Hf3Re4Zn in R-3m, #166
functional: ML-r2SCAN
reflectance at a wavelength of 550 nm: 54.6 %

Sr2Si7GaAs3 in P4mm, #99
functional: ML-r2SCAN
reflectance at a wavelength of 550 nm: 41.8 %

RhZn4 in I4/mmm, #139
functional: ML-r2SCAN
reflectance at a wavelength of 550 nm: 53.1 %

Mg2ZnGe in Amm2
functional: ML-r2SCAN
reflectance at a wavelength of 550 nm: 58.3 %

Hg5As in Pmmn, #59
functional: ML-r2SCAN
reflectance at a wavelength of 550 nm: 60.4 %

TbCu10Si2 in P4/nmm, #129
functional: ML-r2SCAN
reflectance at a wavelength of 550 nm: 57.1 %

ThZnB4 in Cmmm
functional: ML-r2SCAN
reflectance at a wavelength of 550 nm: 44.1 %

La2NiZn4Ga3 in P-4m2, #115
functional: ML-r2SCAN
reflectance at a wavelength of 550 nm: 55.9 %